{"compound": "rhombohedral elemental bismuth (Bi)", "space_group": "R-3m, #166", "system": "dilute W solute", "method": "ML-r2SCAN+rVV10", "solution energy E_sol (elemental solute reference) [eV]": 4.0}
{"compound": "rhombohedral Tl2TiF6 (thallium titanium fluoride)", "space_group": "R-3m, #166", "system": "(10-14) face, from the bulk band edges", "method": "ML-r2SCAN meta-GGA", "IP [eV]": 7.9}